Machine-learning estimates for known or invented materials:

With ML-r2SCAN+rVV10, we obtain for the SnMgCs$_2$(0001) surface (P6$_3$/mmc, no. 194) an IP of 1.5 eV.
Calculations on the CaF$_2$(110)/CdSnAs$_2$(110) interface, fit 2 with ML-r2SCAN+rVV10 with HSE06 band edges yield a valence band offset ΔE$_v$ (positive if lower in the substrate) of -5.3 eV.
With ML-r2SCAN+rVV10 with HSE06 band edges, we obtain for the CuAu(101)–Sn-terminated CaSnO$_3$(010) interface an n-type Schottky barrier of 1.6 eV.
Calculations on PbLi$_2$O$_3$ (C2/c, no. 15) with ML-r2SCAN yield a conduction-band effective mass of 0.4 m_e.
Calculations on Ga$_6$La$_4$O$_{15}$ (Ima2, no. 46) with ML-r2SCANh yield a high-frequency relative permittivity of 3.7.
Calculations on NaSCN (Pnma, no. 62) with ML-r2SCAN yield a r2SCAN-calculated ε$_{inf}$ of 2.7.
Calculations on crystalline Sc$_3$Ir in contact with amorphous ZrO$_2$, with 7 O/nm² at the interface with ML-r2SCAN (remark: a learned potential made the glass; this method failed a lab check) yield an effective work function of 3.5 eV.
With ML-r2SCAN+rVV10, we obtain for GaAsS3 (Pnma) a K$_0$ of 27 GPa.
With ML-r2SCAN with HSE06's shift, we obtain for Sb$_{20}$Te$_8$Se$_{72}$ glass (remark: a learned potential made the glass; this method failed a lab check) a predicted E$_{Tauc}$ of 1.1 eV.
Calculations on Ba$_2$As$_6$O$_{17}$ (P2$_1$/c, no. 14) with ML-r2SCAN yield an effective mass (holes) of 9 m_e.
Calculations on Sr9Ca6AlAs3P11 (P212121) with ML-r2SCAN yield a formation enthalpy of -1.3 eV atom⁻¹.
Calculations on C$_{15}$H$_{18}$ClNO$_4$S (P2$_1$, no. 4) with ML-r2SCAN+rVV10 yield an effective mass (holes) of 13 m_e.
Calculations on InAuSe$_2$ (R$\bar{3}$m, no. 166) with ML-HSE06 yield a high-frequency relative permittivity of 7.2.
With ML-r2SCAN, we obtain for Y$_3$Si in contact with amorphous HfO$_2$ (remark: a learned potential made the glass; this method failed a lab check) an effective work function of 3.3 eV.
With ML-r2SCAN+rVV10 with HSE06 band edges, we obtain for the AlAs(100)/Sr$_3$Sn$_2$O$_7$(100) interface a valence band offset ΔE$_v$ (positive if lower in the substrate) of 3.2 eV.
Calculations on the Mo(111)/1L-MoSSe (S side down) junction with ML-r2SCAN+rVV10 with HSE06 band edges (remark: this method failed a lab check) yield an n-type Schottky barrier of 0.7 eV.